Surrogate-model predictions

rutile GeO2 in P42/mnm, Na on Ge's site next to interstitial H by estimated HSE06 -> pair binding energy (Na_Ge(-1) + H_i(+1) → Na_Ge–H_i(0)) 1.33 eV
diamond cubic Si in Fd-3m, In_Si-Zn_Si pair by ML-estimated HSE06 -> association energy for In_Si(0) + Zn_Si(0) → In_Si–Zn_Si(0) 1.47 eV
wurtzite GaN, lanthanum on the gallium site paired with tin at a gallium site by ML-estimated HSE06 -> binding energy of the neutral pair 0 eV
bulk 2H-MoS2, nearest-neighbor pair of a S atom occupying a Mo site and Re at a Mo site by estimated HSE06 -> binding energy at E_F = the valence band's top 0.08 eV
crystalline InGaZnO4, with Ga and Zn ordered in rows, complex of substitutional iodine on the oxygen sublattice and silicon in place of one indium atom by ML-estimated HSE06 -> binding energy (positive if they attract) (I_O(+3) + Si_In(+1) → I_O–Si_In(+4)) -0.31 eV
α-SnO, Cu on the Sn sublattice and a single K atom replacing Sn on neighbouring sites by ML-HSE06 -> binding energy at E_F = mid-gap 0.38 eV
β-Si3N4, In on Si's site next to interstitial K by surrogate HSE06 -> energy gain upon In_Si(-1) + K_i(-1) → In_Si–K_i(-2) 0.23 eV
3C-SiC, Ge substituting for C as a nearest neighbour of B at a site normally held by Si by ML-estimated HSE06 -> binding energy (positive if they attract) (B_Si(0) + Ge_C(+1) → B_Si–Ge_C(+1)) 2.07 eV
β-Ga2O3, La on Ga's site next to interstitial Li by ML-predicted HSE06 -> binding energy evaluated at the host's own trapped hole's level -0.07 eV
wurtzite AlN in P63mc, Ag on Al's site next to Ca on Al's site by ML-predicted HSE06 -> binding energy of the neutral pair 0.48 eV
wurtzite ZnO in P63mc, P atom occupying a Zn site beside Ga in place of one Zn atom by estimated HSE06 -> binding energy with the Fermi level at the valence band's top -1.29 eV
hafnon (HfSiO4), 1NN complex of a single Zn atom replacing Hf with Mn on the Si sublattice by ML-HSE06 -> binding energy (positive if they attract) (Mn_Si(+1) + Zn_Hf(0) → Mn_Si–Zn_Hf(+1)) 1.52 eV
bulk hexagonal BN, S on N's site next to Sn on B's site by ML-estimated HSE06 -> binding energy (positive if they attract) (Fermi level at mid-gap) 0.62 eV
zinc-blende ZnTe, Hf_Zn substitution paired with O in place of one Te atom by surrogate HSE06 -> complex binding energy with E_F at the conduction band's bottom 0.62 eV
monoclinic HfO2 in P21/c, arsenic replacing a hafnium atom next to fluorine substituting for oxygen by ML-estimated HSE06 -> neutral binding energy 3.04 eV
diamond-cubic Ge in Fd-3m, Al on Ge's site next to Zn on Ge's site by ML-estimated HSE06 -> binding energy associated with Al_Ge(-1) + Zn_Ge(-2) + 2 h⁺ → Al_Ge–Zn_Ge(-1) -0.13 eV